All values below are estimates from a machine-learned model of what the named method would give, not calculations or measurements. Some random noise has been added.

Checked the estimated r2SCAN best-site segregation energy for an interstitial W atom at the amorphous Ti0.8Si0.2O2/SiGe(001) interface (remark: an idealized interface; a learned potential made the glass) and got about -0.8 eV.
The estimated r2SCAN prediction for the interfacial dopant segregation energy of the Y2C (relaxed from COD 1531888)/Si(001) interface with interstitial Pt (remark: an idealized interface) is -3.5 eV.
Result for an extra Cr atom between lattice sites at an interface site in the Rh2Si/Si(111) stack (remark: an idealized interface), estimated r2SCAN level, interface segregation energy: about -1.94 eV.
If you need the minimum segregation energy (interface minus semiconductor interior, at the most favourable site) for an interstitial C atom at the interface that Si(110) forms with LaGe (remark: an idealized interface), estimated r2SCAN gives about -2.4 eV.
Next is Ga on the Ge sublattice at the plane of contact between Ru and Ge(001) (remark: an idealized interface), where estimated r2SCAN puts the interfacial dopant segregation energy at -0.8 eV.
Next is the Sn-on-Si substitution at the interface of Si(001) with an overlayer of Zn (remark: an idealized interface), where estimated r2SCAN puts the segregation energy (dopant energy at the best interface site minus that inside the semiconductor) at -0.7 eV.
In estimated r2SCAN, the best-site segregation energy (interface minus semiconductor interior) associated with an interface between Sc5Sn3 and Si(001) containing Ti at an interstitial site (remark: an idealized interface) is about -1.74 eV.
The table lists the estimated r2SCAN segregation energy per dopant atom for the P-on-Ge substitution in the interfacial region of Ni2Ge (Co2Si type)/Ge(110) (remark: an idealized interface) as about -1.2 eV.
Checked the estimated r2SCAN interfacial segregation energy (energy at the preferred interface site, taking the semiconductor interior as zero) for interstitial Cr at the interface of SiGe(001) with an overlayer of Rh (remark: an idealized interface) and got -2.3 eV.
Density functional theory with estimated r2SCAN puts the dopant segregation energy for an interstitial Hf atom at the boundary between Si(111) and a film of YPb2 (relaxed from COD 1523371) (remark: an idealized interface) at -2.0 eV.
The estimated r2SCAN functional places the dopant segregation energy (best interface site relative to the semiconductor interior, negative if the interface is preferred) for the H_i defect at the interface that Si(110) forms with LaSn3 (remark: an idealized interface) at -1.6 eV.
If estimated r2SCAN is used for a substitutional P atom at the buried interface of TaB2 (AlB2 type)-covered Si(110) (remark: an idealized interface), the resulting bulk-to-interface segregation energy is -1.5 eV.
